Surrogate-model predictions

Within ML-estimated r2SCAN+rVV10, a NdRhO₃(001)/CuBS₂(110) stack is found to have a work of separation of 0.92 J/m². a PtAs₂(110)/ScNiBi(110) stack was studied in ML-estimated r2SCAN+rVV10, where its work of separation equals 2.19 J/m². a tetragonal BaTiO₃(210)/TlBiS₂(101̄4) stack was studied in ML-estimated r2SCAN+rVV10, where its work of separation equals 1.13 J/m². Within ML-estimated r2SCAN+rVV10, a bcc W(110)/Hf₅Si₃(101̄1) stack is found to have a work of separation of 4.33 J/m². Within ML-estimated r2SCAN+rVV10, Fm-3m InTe(111) on Pm-3m K3OI(100) (remark: this method failed a lab check: work of separation) is found to have a work of separation of 0.83 J/m². Within ML-estimated r2SCAN+rVV10, a cubic La(111)/Nb(110) stack is found to have a work of separation of 2.78 J/m². Within ML-estimated r2SCAN+rVV10, a HfB₂(101̄1)/KMgH₃(110) stack (remark: this method failed a lab check: work of separation) is found to have a work of separation of 1.63 J/m². Within ML-estimated r2SCAN+rVV10, a TiSi₂(021) [Cmcm]/Sr₂NBr(0001) stack (remark: this method failed a lab check: work of separation) is found to have a work of separation of 0.24 J/m².